AgMg (110) in contact with Ni2Si (101) / ML-r²SCAN+rVV10 (remark: this method failed a lab check) / interface separation energy: 2.62 J m⁻²
AgMg(110) on Mo-ended MoB2(0001) (rhombohedral MoB2 structure) / ML-r²SCAN+rVV10 (remark: this method failed a lab check) / interface separation energy: 3.07 J m⁻²
CuZn(110) on SrF2(111) (fluorite structure) / ML-r²SCAN+rVV10 (remark: this method failed a lab check) / interface separation energy: 0.40 J m⁻²
TiAl(101) on TaC(001) (rock salt structure) / ML-r²SCAN+rVV10 (remark: this method failed a lab check) / interface separation energy: 2.80 J m⁻²
NiAl(110) on TiO2(101) (rutile structure) / ML-r²SCAN+rVV10 (remark: this method failed a lab check) / interface separation energy: 1.20 J m⁻²
Pb (111) in contact with corundum-structured In2O3 (11−20) / ML-r²SCAN+rVV10 (remark: this method failed a lab check) / interface separation energy: 0.82 J m⁻²
Fe (110) in contact with Ta2Si (101) / ML-r²SCAN+rVV10 (remark: this method failed a lab check) / interface separation energy: 4.51 J m⁻²
In (101) in contact with SnO2 (101) / ML-r²SCAN+rVV10 (remark: this method failed a lab check) / interface separation energy: 1.40 J m⁻²
Ag (001) in contact with MgWO4 (−111) / ML-r²SCAN+rVV10 (remark: this method failed a lab check) / interface separation energy: 0.59 J m⁻²
Re(0001) on Sc2O3(110) (bixbyite structure) / ML-r²SCAN+rVV10 (remark: this method failed a lab check) / interface separation energy: 1.52 J m⁻²
Ni (111) in contact with Ta2O5 (110) / ML-r²SCAN+rVV10 (remark: this method failed a lab check) / interface separation energy: 1.39 J m⁻²
NiAl(110) on TaSi2(10−11) (C40 structure) / ML-r²SCAN+rVV10 (remark: this method failed a lab check) / interface separation energy: 2.99 J m⁻²
Sr(111) on Sr-ended SrHfO3(010) (orthorhombic perovskite structure) / ML-r²SCAN+rVV10 (remark: this method failed a lab check) / interface separation energy: 0.86 J m⁻²
CuZn (110) in contact with Ti-terminated TiB2 (0001) / ML-r²SCAN+rVV10 (remark: this method failed a lab check) / interface separation energy: 4.19 J m⁻²
Ir(001) on PbWO4(001) (scheelite structure) / ML-r²SCAN+rVV10 (remark: this method failed a lab check) / interface separation energy: 1.12 J m⁻²
Sr(111) on KCl(110) (rock salt structure) / ML-r²SCAN+rVV10 (remark: this method failed a lab check) / interface separation energy: 0.32 J m⁻²
Ba (110) in contact with B2O3 (01−11) / ML-r²SCAN+rVV10 (remark: this method failed a lab check) / interface separation energy: 0.75 J m⁻²
Pb (111) in contact with Li2SiO3 (100) / ML-r²SCAN+rVV10 (remark: this method failed a lab check) / interface separation energy: 0.30 J m⁻²
In(101) on PbO(001) (litharge structure) / ML-r²SCAN+rVV10 (remark: this method failed a lab check) / interface separation energy: 0.37 J m⁻²
Sb (0001) in contact with SrHfO3 (001) / ML-r²SCAN+rVV10 (remark: this method failed a lab check) / interface separation energy: 0.42 J m⁻²
Ir (111) in contact with VN (110) / ML-r²SCAN+rVV10 (remark: this method failed a lab check) / interface separation energy: 3.96 J m⁻²
Pt(001) on N-ended TaN(11−21) (ε-TaN structure) / ML-r²SCAN+rVV10 (remark: this method failed a lab check) / interface separation energy: 3.60 J m⁻²
Li (110) in contact with KCl (001) / ML-r²SCAN+rVV10 (remark: this method failed a lab check) / interface separation energy: 0.22 J m⁻²
Pt (001) in contact with Ta2C (01−12) / ML-r²SCAN+rVV10 (remark: this method failed a lab check) / interface separation energy: 5.14 J m⁻²
Pd (001) in contact with Ti-terminated TiB2 (0001) / ML-r²SCAN+rVV10 (remark: this method failed a lab check) / interface separation energy: 5.81 J m⁻²
CoAl (110) in contact with N-terminated Ti3AlN (111) / ML-r²SCAN+rVV10 (remark: this method failed a lab check) / interface separation energy: 3.69 J m⁻²
CuPd (110) in contact with ZrSi (210) / ML-r²SCAN+rVV10 (remark: this method failed a lab check) / interface separation energy: 3.56 J m⁻²
AgMg (110) in contact with CeO2 (111) / ML-r²SCAN+rVV10 (remark: this method failed a lab check) / interface separation energy: 1.45 J m⁻²
Cu(001) on LaOBr(001) (matlockite structure) / ML-r²SCAN+rVV10 (remark: this method failed a lab check) / interface separation energy: 0.44 J m⁻²
K (110) in contact with ZrSiO4 (100) / ML-r²SCAN+rVV10 (remark: this method failed a lab check) / interface separation energy: 0.58 J m⁻²
Pb (111) in contact with Zr-terminated SrZrO3 (101) / ML-r²SCAN+rVV10 (remark: this method failed a lab check) / interface separation energy: 0.58 J m⁻²
Pd (001) in contact with C49-structured TiSi2 (001) / ML-r²SCAN+rVV10 (remark: this method failed a lab check) / interface separation energy: 4.74 J m⁻²